# Machine-learning estimates for materials that may not exist (not simulated directly)

ML-r²SCAN gives SrLaMg₂ (space group Fm-3m, No. 225) a daylight through a 10 nm film of 34.5 %.
ML-r²SCAN gives ThFeAl (space group C2/m, No. 12) a daylight through a 10 nm film of 19.7 %.
ML-r²SCAN gives Sc6AgGa5 (space group Cmmm) a daylight through a 10 nm film of 21.8 %.
ML-r²SCAN gives Y₄Al₁₀Cu₉ (space group Cmmm, No. 65) a daylight through a 10 nm film of 23.6 %.
ML-r²SCAN predicts that Sb₄CuC₂S (space group P-6m2, No. 187) has a daylight through a 10 nm film of 28.1 %.
ML-r²SCAN gives ZrNiBC (space group P4/nmm, No. 129) a daylight through a 10 nm film of 27.1 %.
ML-r²SCAN gives SrIn5 (space group I4/mmm) a daylight through a 10 nm film of 15.2 %.
ML-r²SCAN predicts that CoRh₃P₈ (space group Pm-3m, No. 221) has a daylight through a 10 nm film of 28.9 %.
ML-r²SCAN predicts that YMoB (space group R-3m, No. 166) has a daylight through a 10 nm film of 23.5 %.
ML-r²SCAN predicts that Sc₃Ti₄PtRh₄ (space group Cm, No. 8) has a daylight through a 10 nm film of 25.5 %.
ML-r²SCAN gives Ba₈Yb₄TaRe₃O₂₄ (space group Fm-3m, No. 225) a daylight through a 10 nm film of 94 %.
ML-r²SCAN predicts that La3RhIr2Sn3 (space group P-62m) has a daylight through a 10 nm film of 23.1 %.
ML-r²SCAN gives TiCo₅Ga₂ (space group I4/mmm, No. 139) a daylight through a 10 nm film of 18.1 %.
ML-r²SCAN gives Cr₃Ir (space group Pm-3m, No. 221) a daylight through a 10 nm film of 12.8 %.
ML-r²SCAN predicts that WAg₂Sb (space group P4/mmm, No. 123) has a daylight through a 10 nm film of 21.7 %.
ML-r²SCAN gives Nb₇Mo (space group P-6m2, No. 187) a daylight through a 10 nm film of 17.8 %.
ML-r²SCAN predicts that Rh₂Au₃Sb (space group Pmm2, No. 25) has a daylight through a 10 nm film of 24.5 %.
ML-r²SCAN predicts that BaAg₄SiSb₂ (space group P4/mmm, No. 123) has a daylight through a 10 nm film of 28.5 %.
ML-r²SCAN predicts that CaLa₄As₆Ir₅Pd₅ (space group I4mm, No. 107) has a daylight through a 10 nm film of 29.4 %.
ML-r²SCAN gives Y4Mg3Si8PdPt8 (space group Cmmm) a daylight through a 10 nm film of 38.2 %.
ML-r²SCAN gives Ca₁₀Be₄Sn₂Pd₅ (space group P6₃/mcm, No. 193) a daylight through a 10 nm film of 38.9 %.
ML-r²SCAN+rVV10 gives SnBiAs₃ (space group Pmmm, No. 47) a daylight through a 10 nm film of 15.9 %.
ML-r²SCAN predicts that LaPdAg₄ (space group F-43m, No. 216) has a daylight through a 10 nm film of 35.3 %.
ML-r²SCAN predicts that CoNiIr2 (space group I-4m2) has a daylight through a 10 nm film of 9.5 %.
ML-r²SCAN gives CaLa₄Nb₆Ga₁₃Cu (space group R-3m, No. 166) a daylight through a 10 nm film of 20.7 %.
ML-r²SCAN+rVV10 gives SmGeTe₄ (space group C2/m, No. 12) a daylight through a 10 nm film of 37.8 %.
ML-r²SCAN gives Ni₆Zn₅Al (space group P-31m, No. 162) a daylight through a 10 nm film of 39.2 %.
ML-r²SCAN gives Ba₃InFe₂ (space group P-3m1, No. 164) a daylight through a 10 nm film of 36.8 %.
ML-r²SCAN predicts that Mn₃Ni₈Cu (space group R3m, No. 160) has a daylight through a 10 nm film of 22.1 %.
ML-r²SCAN predicts that AgRu₅Ga (space group P4/mmm, No. 123) has a daylight through a 10 nm film of 11.9 %.
ML-r²SCAN predicts that La₂Pd₆Sn (space group P-3m1, No. 164) has a daylight through a 10 nm film of 24.8 %.
ML-r²SCAN gives Nd₆Mg₅AlPd₅Au₇ (space group Cm, No. 8) a daylight through a 10 nm film of 32.5 %.